ML estimates for known or invented materials

We ran ML-r2SCAN shifted to the HSE06 gap on PuK5O6 in C2/m and found that its optical birefringence (λ → ∞) is 0.008.
When Ba8PdGa2 in C2/m is calculated with ML-r2SCAN+rVV10, the atomic volume is 43 Å³/atom.
We ran ML-r2SCAN+U on CoNdO3 in Pnma and found that its conduction-band density-of-states effective mass is 3 m0.
We ran ML-r2SCAN on Tl2Ba5O8 in I4/mmm and found that its hole Fröhlich coupling constant is 4.
When HgCuCr4O12 in P2_1/c is calculated with ML-r2SCAN+U, the average speed of sound is 2.4 km/s.
We ran ML-r2SCAN+U on MnZrGa2O6 in C2/m and found that its vt is 3.4 km/s.
We ran ML-r2SCAN on Y2Mg9Cu4Ge2Rh in I4 and found that its stiffness matrix element C66 is 43 GPa.
We ran ML-r2SCAN on InZn2V in P4/mmm and found that its reflectivity at 450 nm is 49 %.
We ran ML-r2SCAN on GaPdRhTi in I-4m2 and found that its spectral width of the hyperbolic regime is 0.00 eV.
We ran ML-r2SCAN on Rh7Y4Ge6 in Cmmm and found that its Poisson coefficient is 0.27.
We ran ML-r2SCAN+rVV10 with HSE06 band edges on Ru4Si3(010)/trigonal Si3N4(10-10) (remark: this method failed a lab check) and found that its φBp is 2.0 eV.
We ran ML-r2SCAN+rVV10 shifted to the HSE06 gap on Cs4MgCI6Cl2 in P-1 and found that its Vd is 19.
We ran ML-r2SCAN on TbTlSe2 in R-3m and found that its binding energy of the hole polaron is 26 meV.
When Ca6MgAg in I4/mmm is calculated with ML-r2SCAN, the average interband contribution to Im(ε) in the 800–2500 nm range is 18.
We ran ML-r2SCAN on Sc8YLaCaN2 in Amm2 and found that its volume-normalized absorption cross section of a small nanosphere in water (400–700 nm) is 24 μm²/μm³.
We ran ML-r2SCAN on Ga8Ti4ZrHf2N3 in C2/c and found that its Im ε_inter at ħω = 0.5 eV is 56.
When ScZnIrPd in R-3c is calculated with ML-r2SCAN, the imaginary part of the dielectric constant at a wavelength of 633 nm is 19.
When TiCeCa2Si2O10 in P-1 is calculated with ML-r2SCAN shifted to the HSE06 gap, the Vd is 25.
When Zn6RuHfBa in P312 is calculated with ML-r2SCAN, the longitudinal sound velocity vL is 3.6 km/s.
We ran ML-r2SCAN+U on MnAuF6 in C2/c and found that its predicted logarithmic volume derivative of the minimum direct bandgap is 0.2 eV.
We ran ML-r2SCAN on Pd5Au2Ge in I4/mmm and found that its spectral width of the hyperbolic regime is 0.00 eV.
When Na2CuGaAs2 in Ibam is calculated with ML-r2SCAN shifted to the HSE06 gap, the ideal PCE at 0.5 μm absorber thickness (direct transitions only) is 20 %.
When In2CaSr2As4 in C2/m is calculated with ML-r2SCAN+rVV10, the predicted direct band gap is 0.5 eV.
When Nb3GdO9 in P2_1/m is calculated with ML-r2SCAN, the energy separation to the next valence band of the same spin is 0.00 eV.